ML estimates for known or invented materials (not first-principles results).

Calculations on arsenic-selenium-sulfur glass (29 at.% As, 48 at.% Se and 23 at.% S) with ML-r2SCAN+D3 (remark: a learned potential made the glass) yield a formation energy per atom (ΔEf) of 0.00 eV atom⁻¹.
With ML-r2SCAN+U, we obtain for Co4FeO5 (space group C2/m) an average electron effective mass of 3.0 m₀.
With ML-DFT-r2SCAN, we obtain for orthorhombic YRhGeO5 (space group Pbam) an average electron effective mass of 1.34 m₀.
Calculations on amorphous Si56B25Ni19 oxide with ML-r2SCAN+rVV10 (remark: a learned potential made the glass) yield an E-modulus of 52.8 GPa.